Co-Ta-Hf-Fe glass (23 at.% Ta, 16 at.% Hf and 10 at.% Fe, balance Co); ML-r2SCAN (remark: a learned potential made the glass); E_form 0.0 eV per atom
amorphous bismuth titanium tellurium aluminum oxide (Bi0.31Ti0.25Te0.24Al0.2O1.745); ML-r2SCAN+rVV10 (remark: a learned potential made the glass); E_form -2.2 eV per atom
Co-Ni-Fe-B glass (23 at.% Ni, 19 at.% Fe and 18 at.% B, balance Co); ML-r2SCAN (remark: a learned potential made the glass); E_form 0.0 eV per atom
amorphous SiAlWON (26.8 at.% Si, 6.1 at.% Al, 2.9 at.% W, 50.1 at.% O and 14.1 at.% N); ML-r2SCAN+rVV10 (remark: a learned potential made the glass); E_form -2.5 eV per atom